Machine-learning estimates, not calculations

Q: What does ML-estimated r2SCAN+rVV10 give for Pd3S(111) on top of NbAs(101)?
A: The work of separation W_sep is 3.04 J/m².

Q: What does ML-estimated r2SCAN+rVV10 give for LaSe(100) on top of IrO2(100)?
A: The work of separation W_sep is 3.44 J/m².

Task: estimate the ML-estimated r2SCAN+rVV10 result for Pnma YScO3(100) on I-42m Cu2WS4(001).
Answer: work of separation W_sep 0.35 J/m²

Task: estimate the ML-estimated r2SCAN+rVV10 result for P63/mmc Ti2AlN(0001) on Im-3 IrSb3(110) (remark: this method failed a lab check: work of separation).
Answer: work of separation W_sep 3.39 J/m²